Q: What does ML-r2SCAN+rVV10 give for TiIrSe4 (Amm2)?
A: The ΔEf is -0.79 eV atom⁻¹.

Q: What does ML-HSE06 give for monoclinic PdFeKO3 (C2/m)?
A: The electronic contribution to the dielectric constant is 4.35.

Q: What does ML-r2SCAN+rVV10 with HSE06 band edges give for a Se substitutional on Cl in beta-ThCl4 (in the growth environment that most promotes this defect) (remark: further charges may be stable)?
A: The midgap formation energy is 1.16 eV.

Task: estimate the ML-r2SCAN with HSE06 band edges result for an In substitutional on Sn in tetragonal SnBeAg2S4 (I-4) (remark: further charges may be stable).
Answer: (1+/0) defect level above the top of the valence band 0.07 eV

Task: estimate the ML-r2SCAN result for orthorhombic AlNbMg6GeO11 (Pmma).
Answer: electronic contribution to the dielectric constant 3.83

Task: estimate the ML-r2SCAN result for a neutral Ta-site vacancy in trigonal ordered Ba0.5Ca0.5Ta2O6 (P-31m) (tantalum-rich environment).
Answer: energy of formation 15.30 eV

Task: estimate the ML-HSE06 result for monoclinic Ti7ScLa24O48 (Cm).
Answer: estimated band gap Eg 1.53 eV

Q: What does ML-r2SCAN give for triclinic Pt10As3Te17 (P1)?
A: The B0 is 54 GPa.

Q: What does ML-r2SCAN+rVV10 give for glassy Se-Sb-Ta (41 at.% Sb and 10 at.% Ta, balance Se) (remark: a learned potential made the glass)?
A: The density is 5.75 g/cm3.

Q: What does ML-r2SCAN give for triclinic AuPtLi2 (P1)?
A: The estimated band gap Eg is 0.00 eV.

Q: What does ML-r2SCAN give for Ni6RhGe (C2/m)?
A: The ħω_p is 4.12 eV.

Q: What does ML-r2SCAN+rVV10 give for the (10-14) surface of rhombohedral SrSnB2O6 (R-3)?
A: The E_vac − E_VBM is 6.39 eV.

Q: What does ML-r2SCAN give for the (211) surface of tetragonal Al3TaZr4 (I4/mcm)?
A: The work function Φ is 3.85 eV.

Q: What does ML-HSE06 give for monoclinic Cr2LaKO8 (P2_1/c)?
A: The estimated band gap Eg is 4.13 eV.

Q: What does ML-r2SCAN give for trigonal Sn2Ca6Ge (P-3m1)?
A: The conduction-band effective mass is 0.39 mₑ.

Q: What does ML-r2SCAN+rVV10 with HSE06 band edges give for the CuBS2(101)/ScPO4(100) interface?
A: The valence-band edge of CuBS2 above that of ScPO4 is 3.72 eV.

Q: What does ML-r2SCAN give for SrScPt2Ga2 (P-3m1)?
A: The ħω_p is 4.80 eV.

Task: estimate the ML-r2SCAN result for tetragonal Pd9Fe2Rh (P4/mmm).
Answer: estimated band gap Eg 0.00 eV

Task: estimate the ML-HSE06 result for the (01-1) surface of triclinic CuMgP2O7 (P-1) (from the bulk band edges).
Answer: E_vac − E_VBM 8.61 eV

Task: estimate the ML-r2SCAN with HSE06 band edges result for a Cu substitutional on Zn in orthorhombic Zn2MgSe3 (Imm2) (in the growth environment that most promotes this defect) (remark: further charges may be stable).
Answer: midgap formation energy 0.28 eV

Task: estimate the ML-HSE06+SOC result for a ZnS0.4375Se0.5625/GaAs0.5625P0.4375 heterostructure, pseudomorphic on InP(001) (remark: this method failed a lab check).
Answer: valence-band edge of ZnS0.4375Se0.5625 above that of GaAs0.5625P0.4375 -0.88 eV

Task: estimate the ML-r2SCAN+U and HSE06 result for tetragonal Sn2Cu2SrO7 (I4/mmm).
Answer: static dielectric constant 21.3

Q: What does ML-r2SCAN with hybrid band edges give for a GaAs channel with a SiO1.45P0.36 dielectric (remark: a learned potential made the glass; this method failed a lab check)?
A: The electron barrier height is 3.51 eV.

Task: estimate the ML-r2SCAN result for rhombohedral CrMg2Y3S8 (R-3m) (300 K).
Answer: lattice thermal conductivity without isotope scattering 8.7 W/mK